Machine-learning estimates, not calculations

Within surrogate DFT-HSE06, Sr on Hf's site next to interstitial Cr in monoclinic HfO2 (P21/c) (remark: shallow levels aren't counted) is found to have a (0/-) CTL above the VBM of 3.3 eV.
Within ML-predicted DFT-HSE06, a silicon self-interstitial paired with a chlorine-for-carbon substitution in 4H-silicon carbide (P6_3mc) (remark: shallow levels aren't counted) is found to have a (0/-) CTL above the VBM of 3.01 eV.